Machine-learning estimates, not calculations

MgO in Fm-3m, Cl at an interstitial site in the first coordination shell of substitutional C on the O site by ML-predicted HSE06 (remark: shallow levels aren't counted) → +5/+3 ionization level above the VBM 1.04 eV
θ-Al2O3 in C2/m, B on Al's site next to interstitial vanadium (V, which isn't a vacancy) by surrogate HSE06 → binding energy of the complex (neutral pair from neutral constituents, isolated defects minus complex) 0.92 eV
CuAu-I ordered InGaAs2 in P-4m2, single Sc atom replacing Ga and Nb substituting for Ga on neighbouring sites, an ordered alloy by ML-estimated HSE06 → binding energy associated with Nb_Ga(0) + Sc_Ga(0) → Nb_Ga–Sc_Ga(0) 0.07 eV
WSe2, B interstitial in the +1 charge state, bulk 2H by estimated r2SCAN → migration barrier 1.11 eV
silicon, Ag on Si's site next to Sb on Si's site by surrogate HSE06 → energy gain upon Ag_Si(0) + Sb_Si(+1) → Ag_Si–Sb_Si(+1) 0.32 eV
HfSiO4 in I41/amd, B on Si's site next to interstitial vanadium (V, which isn't a vacancy) by ML-estimated HSE06 (remark: shallow levels aren't counted) → (+2/+1) defect level above the top of the valence band 3.2 eV
monoclinic ZrO2, Al in place of one Zr atom beside Ag at a Zr site by ML-estimated HSE06 → binding energy (positive if they attract) (Ag_Zr(0) + Al_Zr(0) → Ag_Zr–Al_Zr(0)) 1.33 eV
ZnS in F-43m, ruthenium migration by the interstitial mechanism, zinc-blende, charge +3 by surrogate HSE06 → migration barrier 1.23 eV
SiGe, ordered as zinc blende (the real alloy is random), nearest-neighbor pair of interstitial fluorine and aluminum replacing a germanium atom by ML-HSE06 → equilibrium binding energy at the conduction band's bottom -0.04 eV
polar orthorhombic HfO2, Sr at a site normally held by Hf and an interstitial Cr atom side by side by ML-estimated HSE06 (remark: shallow levels aren't counted) → +1/0 thermodynamic level (from VBM) 2.55 eV
bulk 2H-MoS2, nearest-neighbour pair of the Y_Mo substitutional defect and the S interstitial by surrogate HSE06 (remark: shallow levels aren't counted) → thermodynamic charge transition level (0/-1) from the valence band 1.02 eV
crystalline InGaZnO4, with Ga and Zn ordered in rows, complex of one B atom in place of a host Zn atom and the Ca_Zn substitutional defect at nearest-neighbour separation by ML-predicted HSE06 → association energy for B_Zn(+1) + Ca_Zn(0) → B_Zn–Ca_Zn(+1) 0.29 eV